Compound  Symmetry  Case  Method  Remark  Result
Ca(111) bonded to MoO$_2$(010)  -  -  ML-r2SCAN+rVV10  this method failed a lab check  W$_{sep}$ 2.7 J m⁻²
francium copper arsenide Fr$_3$Cu$_3$As$_2$  No. 63  -  ML-r²SCAN  -  m$_h$* 1.1 m₀
AlAsSb (Sb content 37.5%)/AlGaAs (Al content 31.25%) heterojunction, strained to InP (001)  -  -  ML-HSE06 + SOC  this method failed a lab check  conduction band offset E$_c$(Al$_{0.3125}$Ga$_{0.6875}$As) − E$_c$(AlAs$_{0.625}$Sb$_{0.375}$) -0.3 eV
MgScBe$_2$B$_2$C$_2$  No. 189  neutral boron-site vacancy (V$_\text{B}$), B-rich  ML-r²SCAN  -  E$_f$ 2.5 eV
lanthanum tin telluride La$_2$SnTe$_5$  No. 62  (011) surface  ML-r2SCAN+rVV10  -  surface energy σ 0.5 J m⁻²
palladium copper hydride Pd$_2$CuH$_2$  No. 139  (116) surface  ML-RPBE  -  RPBE adsorption energy of C 2.9 eV
BaSn3Po3Te  P-1  (011) surface, from the bulk band edges  ML-r2SCAN+rVV10  -  IP 4.5 eV
zinc aluminum oxide ZnAl$_2$O$_4$  No. 6  (10$\bar{1}$) surface  ML-r²SCAN  -  surface energy σ 1.5 J m⁻²
strontium scandium rhodium sulfide SrScRhS$_4$  No. 160  sulfur-site vacancy (V$_\text{S}$)  ML-DD-RSH-CAM  further charges may be stable  (0/−) charge transition level above the VBM 1.7 eV
SrZr$_{0.5}$Sn$_{0.5}$O$_3$/YSc$_{0.5}$In$_{0.5}$O$_3$ heterojunction, strained to BaTiO$_3$ (001)  -  -  an ML model of a dielectric-dependent hybrid + SOC  this method failed a lab check  valence band offset E$_v$(SrZr$_{0.5}$Sn$_{0.5}$O$_3$) − E$_v$(YSc$_{0.5}$In$_{0.5}$O$_3$) -0.7 eV
BP(110) (F$\bar{4}$3m) contacted by TiN(100) (Fm$\bar{3}$m)  -  -  ML-r2SCAN+rVV10 with HSE06 band edges  this method failed a lab check  electron Schottky barrier 1.2 eV
Cu$_3$Au(111) contact to ZrSe$_2$ monolayer  -  -  ML-r2SCAN+rVV10  -  energy per unit area to separate the interface into unrelaxed slabs 0.9 J m⁻²
GdB$_2$/4H-SiC(000$\bar{1}$) metal-semiconductor junction  -  -  ML-r²SCAN  -  specific interface energy γ$_i$ 1.5 J m⁻²
C-doped hcp-Co at 800 K  -  -  ML-r²SCAN  -  grain boundary segregation free energy -0.5 eV
Lu$_2$O$_3$(110) (Ia$\bar{3}$)/La$_2$Hf$_2$O$_7$(110) (Fd$\bar{3}$m) interface  -  -  ML-r2SCAN+rVV10  this method failed a lab check  W$_{sep}$ 1.9 J m⁻²
Mg-Au-Zn compound Mg$_6$AuZn  No. 139  (116) surface  ML-r²SCAN  -  electron work function 3.8 eV